Approximate values from a learned model for possibly hypothetical materials:

At the ML-r2SCAN+U shifted to the HSE06 gap level, Ce4Se3SO12 in Imm2, no. 44 shows a direct absorption at 589 nm of 0.0 per μm.

According to ML-r2SCAN+U shifted to the HSE06 gap, NiTa2Se2O10 in P-1 has a direct absorption at 589 nm of 0.0 per μm.

At the ML-r2SCAN shifted to the HSE06 gap level, PaHg2Tl3S6 in C2/m, no. 12 shows a direct absorption at 589 nm of 0.1 per μm.

At the ML-r2SCAN shifted to the HSE06 gap level, GaCaF5 in Pmmn, no. 59 shows a direct absorption at 589 nm of 0.0 per μm.

According to ML-r2SCAN+U+rVV10 shifted to the HSE06 gap, Mn4Th3HfI18Br6 in P1, no. 1 has a direct absorption at 589 nm of 0.0 per μm.

According to ML-r2SCAN shifted to the HSE06 gap, BaTlIO6 in P312, no. 149 has a direct absorption at 589 nm of 0.0 per μm.

According to ML-r2SCAN shifted to the HSE06 gap, CuInZrSe2S in Cmcm has a direct absorption at 589 nm of 18.5 per μm.

At the ML-r2SCAN+rVV10 shifted to the HSE06 gap level, ordered Ba0.75Sr0.25Te in Cmmm, no. 65 shows a direct absorption at 589 nm of 0.0 per μm.